Estimates, from a fitted model

ML-estimated band gap energy [eV]
CaSrMo₂O₇.₂Se₀.₈ = 2.75
CsRb(PS₄)₂ = 3.01
Sn0.7Pt0.3Se2 = 1.00
Bi1.8As0.2Se3 = 0.58
Cs₂Ag₂GeS₄ = 2.98
LuSSbSe₂ = 0.94
ReS₀.₂₅Se₀.₇₅Te (P1̄) = 0.83
Sr₂YVO₆ = 2.81
Be₃Al₁.₉₂Fe₀.₀₈Si₆O₁₈ = 7.00
LaCd₂.₇Zn₀.₃P₃ = 0.79
Sr₄Se₃O₄ = 1.95
BaMn₂O₄ = 2.04
Na₀.₃₄K₀.₆₆AsSe₂ = 1.91
CeCd0.12Zn2.88P3 = 0.50
Rb3N = 1.06
RbBa2I5 = 4.93
P₂Ir₂S₉ (Fdd2) = 1.85
Y0.58Lu0.42FeO3 = 1.85
Ba₀.₉₅Pb₀.₀₅IBr = 4.85
Tl₂CdSiSe₄ = 1.74
CTa₃N₂Br₁₃ = 2.26
Nd₁.₆₃In₀.₃₇O₃ = 4.46
Mn₄Bi₂I₃ = 1.42
CaZn₂As₁.₉Bi₀.₁ = 0.92